Machine-learning estimates, not calculations

Compound & Theory & Remark & Result \\
\hline
cubic TaN(100) deposited on tetragonal ZnP₂(001) & surrogate r2SCAN+rVV10 & this method failed a lab check: work of separation & work of separation (WoS) 1.17 J m-2 \\
hexagonal YCu₅(112̄1) deposited on orthorhombic KAuO₂(001) & surrogate r2SCAN+rVV10 & this method failed a lab check: work of separation & work of separation (WoS) 0.34 J m-2 \\
cubic PbSe(111) deposited on cubic Cs₂TeCl₆(111) & surrogate r2SCAN+rVV10 & - & work of separation (WoS) 0.2 J m-2 \\
P-4m2 InGaAs2(001) [zincblende (100)] on F-43m ZnTe(100) & surrogate r2SCAN+rVV10 & - & work of separation (WoS) 0.86 J m-2 \\
Au(111) on ScN(001) (rock salt structure) & surrogate r2SCAN+rVV10 & this method failed its lab check & interfacial cleavage energy 1.19 J m-2 \\
KCl(001)–Re(0001) interface & surrogate r2SCAN+rVV10 & this method failed a lab check: a work of adhesion's change between two substrates & interfacial cleavage energy 0.36 J m-2 \\
orthorhombic CaTiO₃(001) deposited on α-SrTa₂O₆(100) & surrogate r2SCAN+rVV10 & - & work of separation (WoS) 2.26 J m-2 \\
TaN(112̄0) (P6̄2m) deposited on orthorhombic ScAlN₂(110) [wurtzite (10-10)] & surrogate r2SCAN+rVV10 & this method failed a lab check: work of separation & work of separation (WoS) 1.79 J m-2 \\